A fitted model's guesses for possibly hypothetical materials (not simulated directly):

According to ML-r2SCAN meta-GGA, trigonal V4LaY in #143 has an imaginary dielectric function ε2(633 nm) of 26.2.
At the ML-r2SCAN meta-GGA level, orthorhombic AgCu3Ga6Al6Sr in #21 shows an imaginary dielectric function ε2(633 nm) of 32.9.
According to ML-r2SCAN meta-GGA, orthorhombic Au4Mg2Y3 in #38 has an imaginary dielectric function ε2(633 nm) of 17.3.
At the ML-r2SCAN meta-GGA level, Fe5Zr3 in Cmmm shows an imaginary dielectric function ε2(633 nm) of 22.1.
At the ML-r2SCAN meta-GGA level, DyMgV2 in P4/mmm shows an imaginary dielectric function ε2(633 nm) of 21.5.
At the ML-r2SCAN meta-GGA level, hexagonal Ca4CNbN2 in #187 shows an imaginary dielectric function ε2(633 nm) of 5.1.
According to ML-r2SCAN meta-GGA, rhombohedral Ag2In3AlSc in #160 has an imaginary dielectric function ε2(633 nm) of 28.7.
At the ML-r2SCAN meta-GGA level, tetragonal AlNi8 in #139 shows an imaginary dielectric function ε2(633 nm) of 21.2.